Predictions of a model fitted to DFT for real and hypothetical materials (not first-principles results)

YPd2O3(OH)3 [P21/m] was studied in ML-r²SCAN+rVV10, where its bulk modulus equals 118 GPa.

Within an ML model of the study of a defect (r²SCAN, against HSE06's band edges), an interstitial B atom (Bᵢ) in orthorhombic ordered CdSe₀.₂₅S₀.₇₅ [Pmn2₁] (remark: further charges may be stable) is found to have a defect's formation energy in mid-gap, under the growth that favours it of 2.37 eV.